Learned estimates of DFT results for known or invented materials (not calculations).

We ran ML-r2SCAN+U on Al3GaCu3BiO9 [R-3m] (remark: without LO-TO splitting) and found that its highest-frequency Γ mode without LO–TO splitting is 804 1/cm. We ran ML-DFT (r2SCAN) on Ag2Br4Pt [#64] (remark: without LO-TO splitting) and found that its highest-frequency Γ mode without LO–TO splitting is 227 1/cm. When Bi2SSe2 [#36] is calculated with ML-r2SCAN+rVV10 (remark: without LO-TO splitting), the highest-frequency Γ mode without LO–TO splitting is 262 1/cm. We ran ML-DFT (r2SCAN) on La2Mn3Si3 [#193] (remark: without LO-TO splitting) and found that its highest-frequency Γ mode without LO–TO splitting is 335 1/cm.